Neural-network predictions for known or invented materials (not simulated directly):

Task: estimate the ML-r²SCAN+rVV10 with HSE06 band edges result for a native selenium interstitial (Se_i) in TiLi4Se4 [I-42m] (under the most favorable growth conditions for the defect) (remark: further charges may be stable).
Answer: ΔHf (EF = E_VBM + Eg/2) 1.0 eV

Q: What does ML-r²SCAN with HSE06 band edges give for a missing titanium atom (v_Ti) in TiSnO4 [P-1] (under the most favorable growth conditions for the defect) (remark: further charges may be stable)?
A: The ΔHf (EF = E_VBM + Eg/2) is 6.1 eV.

Task: estimate the ML-r²SCAN with HSE06 band edges result for a tungsten antisite on the silver site (W_Ag) in WAg2O4 [P-1] (under the most favorable growth conditions for the defect) (remark: further charges may be stable).
Answer: ΔHf (EF = E_VBM + Eg/2) 4.6 eV

Q: What does ML-r²SCAN+rVV10 with HSE06 band edges give for an interstitial nitrogen atom (N_i) in InAgTeSe [Cc] (under the most favorable growth conditions for the defect) (remark: further charges may be stable)?
A: The ΔHf (EF = E_VBM + Eg/2) is 3.9 eV.

Q: What does an ML model of the study of a defect (r²SCAN, against HSE06's band edges) give for interstitial C in Cd2GeAs4 [Pnma] (remark: further charges may be stable)?
A: The defect formation energy E_f (EF at midgap, most favorable chemical potentials) is 4.0 eV.

Task: estimate the ML model of the study of a defect (r²SCAN+rVV10, against HSE06's band edges) result for a vanadium dopant on a gallium site in GaAgSeS [Cc] (remark: further charges may be stable).
Answer: defect formation energy E_f (EF at midgap, most favorable chemical potentials) 0.7 eV

Q: What does an ML model of the study of a defect (r²SCAN, against HSE06's band edges, with one trapped carrier's self-interaction removed) give for Na on Mg's site in Mg3B2N4 [Cmmm] (remark: further charges may be stable)?
A: The defect formation energy E_f (EF at midgap, most favorable chemical potentials) is 1.3 eV.

Q: What does ML-r²SCAN+rVV10 with HSE06 band edges give for interstitial Cd in CdZnSe2 [R3m] (in the growth that favours it most) (remark: further charges may be stable)?
A: The ΔHf (EF = E_VBM + Eg/2) is 1.2 eV.

Q: What does ML-r²SCAN with HSE06 band edges give for a nitrogen dopant on an oxygen site (N_O) in CuLiCO3 [P21/c] (under the most favorable growth conditions for the defect) (remark: further charges may be stable)?
A: The ΔHf (EF = E_VBM + Eg/2) is 1.7 eV.

Q: What does ML-r²SCAN with HSE06 band edges give for a missing bismuth atom (v_Bi) in Bi2Mg3 [I-42d] (under the most favorable growth conditions for the defect) (remark: further charges may be stable)?
A: The ΔHf (EF = E_VBM + Eg/2) is 1.7 eV.

Q: What does ML-r²SCAN with HSE06 band edges give for an antimony dopant on a tellurium site (Sb_Te) in ordered BeTe0.6Se0.4 [I-4m2] (under the most favorable growth conditions for the defect) (remark: further charges may be stable)?
A: The ΔHf (EF = E_VBM + Eg/2) is 0.6 eV.

Q: What does ML-r²SCAN with HSE06 band edges give for substitutional silver on the beryllium site in cubic ZrRuBeSi [F-43m] (at the defect's most favorable μ limit) (remark: further charges may be stable)?
A: The ΔHf (EF = E_VBM + Eg/2) is 0.4 eV.